Estimated by a model fitted to DFT

surrogate r2SCAN gives vacancy-assisted K on Ga sites (with V_Ga) in charge state -5 in Ga2O3 (β-phase) a migration enthalpy of 2.3 eV.
ML-r2SCAN gives Sb on interstitial sites carrying total charge +5 in AlN (space group P63mc) (wurtzite) a rate-limiting migration barrier of 3.2 eV.
surrogate HSE06 gives K substituting Al and migrating via a Al vacancy in charge state -5 in θ-Al2O3 a long-range migration barrier of 2.68 eV.
surrogate r2SCAN gives mobile interstitial Sr in the +2 charge state in Ge (space group Fd-3m) (diamond-cubic) a migration barrier of 1.52 eV.